## Os(0001) on Mo2N(001) (anti-anatase structure)
ML-r2SCAN+rVV10 results
remark: this method failed a lab check
work of separation: 4.33 J/m²

## K2RbIrO4 (space group Cmc21)
ML-HSE results
predicted band gap: 2.20 eV

## thulium(III) bromide (space group P63/m)
ML-r2SCAN and r2SCAN+rVV10 results
static dielectric constant: 7.8

## yttrium arsenate (space group P2/c), temperature: 300
ML-r²SCAN results
mean lattice thermal conductivity with one isotope of each element at 300 K by the Boltzmann equation in r2SCAN: 7.8 W/(m K)